{"formula": "Sn5Mg2Se3S5", "sg": "C2/c", "xc": "ML-r2SCAN+rVV10", "gap to the next-higher conduction band [eV]": 0.18}
{"formula": "BaNa2S2", "sg": "P-3m1", "xc": "ML-r2SCAN+rVV10", "gap to the next-higher conduction band [eV]": 1.46}
{"formula": "CdMgTeSe", "sg": "R3m", "xc": "ML-r2SCAN+rVV10", "gap to the next-higher conduction band [eV]": 1.36}
{"formula": "Ta5NaRb4O15", "sg": "Pm", "xc": "ML-DFT (r2SCAN)", "gap to the next-higher conduction band [eV]": 0.13}
{"formula": "Hf2Ho2O7", "sg": "P-1", "xc": "ML-DFT (r2SCAN)", "gap to the next-higher conduction band [eV]": 0.39}
{"formula": "CrNa3O4F", "sg": "P-43m", "xc": "ML-DFT (r2SCAN)", "gap to the next-higher conduction band [eV]": 0.04}
{"formula": "CrYSmN4", "sg": "P21/m", "xc": "ML-DFT (r2SCAN)", "gap to the next-higher conduction band [eV]": 0.40}
{"formula": "V10Sc15H11NCl2O30", "sg": "P-1", "xc": "ML-r2SCAN+rVV10", "gap to the next-higher conduction band [eV]": 0.09}
{"formula": "RaZn3Nd2O6F2", "sg": "P-3", "xc": "ML-DFT (r2SCAN)", "gap to the next-higher conduction band [eV]": 1.56}
{"formula": "Cd3Cs2S6", "sg": "C2/c", "xc": "ML-r2SCAN+rVV10", "gap to the next-higher conduction band [eV]": 0.17}
{"formula": "Na3Nb3O6(BO3)2", "sg": "P-62m", "xc": "ML-DFT (r2SCAN)", "gap to the next-higher conduction band [eV]": 0.24}
{"formula": "C16H12BrYO2", "sg": "P-1", "xc": "ML-r2SCAN+rVV10", "gap to the next-higher conduction band [eV]": 0.05}
{"formula": "sodium ditungstate (Na2W2O7)", "sg": "Cmce", "xc": "ML-DFT (r2SCAN)", "gap to the next-higher conduction band [eV]": 0.02}
{"formula": "Sr2GeF8", "sg": "C2/m", "xc": "ML-DFT (r2SCAN)", "gap to the next-higher conduction band [eV]": 2.88}
{"formula": "Co2FeCe2Na2H16", "sg": "Fm-3m", "xc": "ML-DFT (r2SCAN)", "gap to the next-higher conduction band [eV]": 0.18}
{"formula": "Sr2MgIn4Rh2O6", "sg": "C2", "xc": "ML-DFT (r2SCAN)", "gap to the next-higher conduction band [eV]": 0.74}
{"formula": "YTaNi2Bi2", "sg": "Pmn21", "xc": "ML-DFT (r2SCAN)", "gap to the next-higher conduction band [eV]": 0.02}
{"formula": "TiZr2Mg2Ba2O10", "sg": "Cm", "xc": "ML-DFT (r2SCAN)", "gap to the next-higher conduction band [eV]": 0.13}
{"formula": "Rb3NaTe2O6", "sg": "P3", "xc": "ML-DFT (r2SCAN)", "gap to the next-higher conduction band [eV]": 0.72}
{"formula": "C14H24AuLiN2O6S2", "sg": "P-1", "xc": "ML-r2SCAN+rVV10", "gap to the next-higher conduction band [eV]": 0.17}
{"formula": "barium orthotellurate (Ba3TeO6)", "sg": "P21/c", "xc": "ML-DFT (r2SCAN)", "gap to the next-higher conduction band [eV]": 0.21}
{"formula": "H9C15I4O4", "sg": "P-1", "xc": "ML-r2SCAN+rVV10", "gap to the next-higher conduction band [eV]": 0.61}
{"formula": "MgCO3·5H2O", "sg": "P-1", "xc": "ML-r2SCAN+rVV10", "gap to the next-higher conduction band [eV]": 1.37}
{"formula": "W2La2O9", "sg": "Cc", "xc": "ML-DFT (r2SCAN)", "gap to the next-higher conduction band [eV]": 0.08}
{"formula": "Bi4CaBaS8", "sg": "Cmmm", "xc": "ML-r2SCAN+rVV10", "gap to the next-higher conduction band [eV]": 0.25}
{"formula": "Dy4Se3S4", "sg": "C2/m", "xc": "ML-r2SCAN+rVV10", "gap to the next-higher conduction band [eV]": 0.62}
{"formula": "HfCsSeS2", "sg": "P-1", "xc": "ML-r2SCAN+rVV10", "gap to the next-higher conduction band [eV]": 0.53}
{"formula": "HfCuRbO2S", "sg": "Cmcm", "xc": "ML-DFT (r2SCAN)", "gap to the next-higher conduction band [eV]": 0.20}
{"formula": "Au4NaCsP2", "sg": "I-4m2", "xc": "ML-r2SCAN+rVV10", "gap to the next-higher conduction band [eV]": 0.31}
{"formula": "ZnNaN", "sg": "Cmce", "xc": "ML-DFT (r2SCAN)", "gap to the next-higher conduction band [eV]": 1.71}
{"formula": "Y6O8Te", "sg": "P42/mcm", "xc": "ML-DFT (r2SCAN)", "gap to the next-higher conduction band [eV]": 0.10}
{"formula": "LaSF", "sg": "P4/nmm", "xc": "ML-DFT (r2SCAN)", "gap to the next-higher conduction band [eV]": 1.33}